According to ML-r²SCAN, Gd2Zr2O7 (Cc) has an optical dielectric constant calculated with r2SCAN of 4.51. At the ML-r²SCAN and r²SCAN+rVV10 level, Mg8ZnCdTe8Se2 (P2_1/m) shows an optical permittivity ε_opt of 5.40. According to ML-HSE06, LaFeO3 (Imma) has an optical permittivity ε_opt of 5.25. At the ML-r²SCAN level, Li3TaNbAg3S8 (Fm-3m) shows an optical permittivity ε_opt of 8.5. At the ML-r²SCAN+U and HSE06 level, Ni4IrGeO8 (F-43m) shows an optical permittivity ε_opt of 5.24. At the ML-HSE06 level, NH4Al(HCO2)Br2 (C2/c) shows an optical permittivity ε_opt of 2.63. At the ML-HSE06 level, HgBeSe2 (P-4m2) shows an optical permittivity ε_opt of 7.38. According to ML-HSE06, ScIn2CrS6 (R3) has an optical permittivity ε_opt of 7.74. According to ML-HSE06, Sr2Ag3AsO6 (C2/m) has an optical permittivity ε_opt of 4.17. According to ML-r²SCAN+U and HSE06, LaNiO2(O2) (P2_1/c) has an optical permittivity ε_opt of 5.31. According to ML-r²SCAN, AgAlSeTe (I212121) has an optical permittivity ε_opt of 6.89. According to ML-r²SCAN, Na14Al2Ga14GeS22 (P2_1) has an optical permittivity ε_opt of 5.36. According to ML-HSE06, HfBr2O7 (Pa-3) has an optical permittivity ε_opt of 3.00. At the ML-r²SCAN+U+rVV10 and HSE06 level, Cs3Sc2Cl9 (Pmn2_1) shows an optical permittivity ε_opt of 2.86. According to ML-HSE06, on the structure from r²SCAN+U, Sr2P3O9 (Cc) has a high-frequency dielectric constant (HSE06) of 2.56. At the ML-r²SCAN level, Zr3O3N2 (Cm) shows an optical permittivity ε_opt of 5.48. According to ML-r²SCAN, ZnSiSb2 (I-42d) has an optical dielectric constant calculated with r2SCAN of 14.4. According to ML-r²SCAN, C13H16O4 (P-1) has an optical permittivity ε_opt of 2.69. According to ML-HSE06, Mn2NbV3O12 (Pm) has an optical permittivity ε_opt of 5.03. At the ML-r²SCAN level, LaAgSb2O5 (P21/c) shows an optical dielectric constant calculated with r2SCAN of 5.02. At the ML-HSE06 level, NaLaFe(CN)6 (P-31c) shows an optical permittivity ε_opt of 2.82. At the ML-r²SCAN level, NaLiCeBeAl4S10 (Pm) shows an optical permittivity ε_opt of 5.51. At the ML-r²SCAN level, Ba2LuBiO6 (R-3) shows an optical permittivity ε_opt of 4.53. According to ML-r²SCAN, NdIn2AsSe5 (R-3) has an optical dielectric constant calculated with r2SCAN of 10.6. At the ML-r²SCAN level, CaCu2HfO4 (Pnnm) shows an optical permittivity ε_opt of 4.77. According to ML-HSE06, NaIrTl2H6 (Fm-3m) has an optical permittivity ε_opt of 5.68. According to ML-r²SCAN+U and HSE06, ZnFe2(SeO4)4 (P-1) has an optical permittivity ε_opt of 3.30. At the ML-HSE06 level, Dy2Ca(SeO4)2(TeO3)2 (P-1) shows an optical permittivity ε_opt of 3.22. According to ML-r²SCAN, Zr3InBN6 (P6_3/m) has an optical dielectric constant calculated with r2SCAN of 7.82. According to ML-HSE06, KAgS2O7 (Cc) has an optical permittivity ε_opt of 2.39. At the ML-r²SCAN level, CsRb3Te4H4O12 (P2_1/m) shows an optical permittivity ε_opt of 2.99. According to ML-r²SCAN, La2O2(CN2) (P-3m1) has an optical permittivity ε_opt of 3.91.